Estimated by a model fitted to DFT

- P4/nmm PrOBr(001) on P4/nmm AcOBr(001): estimated r2SCAN+rVV10 work of separation (WoS) 0.56 J m⁻²
- Ca3WO6(10-1) (P21/c) covered by Ti3AlN(110) (Pm-3m): estimated r2SCAN+rVV10 (remark: this method failed a lab check: work of separation) work of separation (WoS) 2.83 J m⁻²